CsZrF5 in C2/c by ML-r2SCAN with spin–orbit coupling -> valence-band spin-splitting energy 0.00 meV
MnZr2CoO6 in R3 by ML-r2SCAN+U -> estimated smallest direct gap 3.06 eV